Machine-learning estimates for real and hypothetical materials (not first-principles results).

According to ML-DFT (r2SCAN), ZnGaGe (No. 59) has a universal anisotropic index of 1.4.
At the ML-DFT (r2SCAN) level, Ti<sub>8</sub>Si<sub>18</sub>Mo<sub>8</sub>O<sub>21</sub> (No. 194) shows a universal anisotropic index of 0.14.
According to ML-DFT (r2SCAN), Sc<sub>4</sub>Ti<sub>5</sub>Si<sub>6</sub> (No. 71) has a universal anisotropic index of 0.18.
At the ML-DFT (r2SCAN) level, Rh<sub>2</sub>Ba<sub>2</sub>S<sub>7</sub> (No. 227) shows a universal anisotropic index of 0.23.
According to ML-DFT (r2SCAN), NbRh<sub>2</sub>Ge (No. 139) has a universal anisotropic index of 2.4.
According to ML-DFT (r2SCAN), GdCs<sub>3</sub>O<sub>3</sub> (No. 14) has a universal anisotropic index of 1.2.
At the ML-r2SCAN+U level, VGaSr<sub>2</sub>O<sub>6</sub> (No. 2) shows a universal anisotropic index of 0.5.
According to ML-DFT (r2SCAN), CrAlTi (No. 74) has a universal anisotropic index of 0.14.
According to ML-r2SCAN+U, ReNbCaO<sub>6</sub> (No. 7) has a universal anisotropic index of 1.5.
At the ML-DFT (r2SCAN) level, Pd<sub>3</sub>Ni<sub>8</sub>Fe<sub>7</sub>Mn<sub>3</sub> (No. 123) shows a universal anisotropic index of 1.1.
At the ML-DFT (r2SCAN) level, AgRhMgSc (No. 216) shows a universal anisotropic index of 1.5.
At the ML-DFT (r2SCAN) level, AlZnHf<sub>2</sub> (No. 38) shows a universal anisotropic index of 0.9.
According to ML-r2SCAN+rVV10, Mg<sub>4</sub>Ca<sub>2</sub>S<sub>3</sub>O<sub>3</sub> (No. 18) has a universal anisotropic index of 0.21.
According to ML-DFT (r2SCAN), AuAl<sub>4</sub>Zn<sub>5</sub> (No. 123) has a universal anisotropic index of 3.
According to ML-DFT (r2SCAN), ScMn6Al2Ge4 (P-6m2) has a universal anisotropic index of 0.09.
At the ML-r2SCAN+rVV10 level, Ga<sub>2</sub>Ti<sub>3</sub>Hf<sub>6</sub>Se<sub>10</sub> (No. 50) shows a universal anisotropic index of 0.5.